According to ML-r²SCAN shifted to the HSE06 gap, DyO4V (I41/a) has a static index of refraction (electronic only) of 2.18.
According to ML-r²SCAN+U shifted to the HSE06 gap, FeNi3O12Ti4 (Cmc21) has a static index of refraction (electronic only) of 2.32.